Within ML-r²SCAN+rVV10, a (112)-oriented KRb5NaLi5Br12 surface (P-1) (from the bulk band edges) is found to have a valence band maximum below the vacuum level of 6.23 eV.

Within ML-HSE06+SOC, the junction between GaAs0.25Sb0.75 and AlP0.375Sb0.625, strained to InP (110) (remark: this method failed a lab check) is found to have a barrier height for holes going from the first layer to the second layer of 0.69 eV.